Task: estimate the ML-hybrid DFT (HSE06) result for Ca2Ge7S16 (P-4b2).
Answer: static dielectric constant 8.9

Task: estimate the ML-r²SCAN and r²SCAN+rVV10 result for CdH2C3SCl14 (Cmc2_1).
Answer: static dielectric constant 4.51

Task: estimate the ML-DFT (r2SCAN) result for Na2ErWO4(PO4) (Ibca).
Answer: static dielectric constant 7.5

Q: What does ML-r²SCAN+rVV10 and HSE06 give for Ba2GaSn3O2F9 (P3m1)?
A: The static dielectric constant is 14.4.

Q: What does ML-r²SCANh give for Cu2BaSnSe4 (Pmn2_1)?
A: The static dielectric constant is 11.8.

Task: estimate the ML-r²SCAN and r²SCAN+rVV10 result for C12H16MgO8 (P1).
Answer: static dielectric constant 3.94

Task: estimate the ML-DFT (r2SCAN) result for KIn(CO3)2 (R-3).
Answer: static dielectric constant 6.7

Task: estimate the ML-DFT (r2SCAN) result for Sr2ZnMoO6 (P-1).
Answer: static dielectric constant 31.9